Machine-learning estimates, not calculations

4H-silicon carbide (P6₃mc), P(Si)–Clᵢ complex; ML-estimated HSE06 hybrid DFT (remark: shallow levels aren't counted); (2+/0) CTL above the VBM: 1.9 eV
monoclinic HfO2 (P21/c), F on O's site next to Nb on Hf's site; surrogate HSE06 hybrid DFT (remark: shallow levels aren't counted); (2+/+) CTL below the CBM: 2.3 eV